At the ML-HSE06 with spin–orbit coupling level, the junction between ZnS₀.₃₁₂₅Te₀.₆₈₇₅ and GaP₀.₂₅Sb₀.₇₅, (001) orientation, at the in-plane lattice constant of InP (remark: this method failed a lab check) shows a valence-band edge of the first layer above that of the second layer of -0.80 eV.
According to ML-DFT-LDA, a Sc₃Ir₄Te(111) slab (space group No. 123) has a work function Φ of 4.15 eV.